# ML estimates for real and hypothetical materials (not simulated directly)

## Sb2Se2S (2L)
ML-r2SCAN+rVV10 results
remark: this method failed a lab check
work of separation: 0.297 J/m²

## orthorhombic Zn5Te4S in Imm2, (130) slab, from the bulk band edges
ML-r2SCAN+rVV10 results
ionization potential: 5.38 eV

## orthorhombic Sc5IrPt2 in Pbam, (211) slab
ML-DFT (r2SCAN) results
work function: 3.42 eV

## In4SiO4 in P42/n, (101) surface, from the bulk band edges
ML-DFT (r2SCAN) results
ionization potential: 4.57 eV

## monoclinic Rb4Rh4Fe4Ge3SiAs4 in C2, (010) slab
ML-RPBE results
adsorption energy of S by RPBE: -0.94 eV

## cubic K6ZnCl8 in Fm-3m
ML-DFT (r2SCAN) results
electronic permittivity by r2SCAN: 2.29

## tetragonal CaV4Al8 in I4/mmm
ML-DFT (r2SCAN) results
plasma frequency: 2.04 eV

## In0.0625Al0.9375As/In0.9375Al0.0625As0.875P0.125 interface, coherently strained to (001)-oriented InAs
ML-HSE06 with spin–orbit coupling results
remark: this method failed a lab check
electron barrier from the first layer into the second: -0.70 eV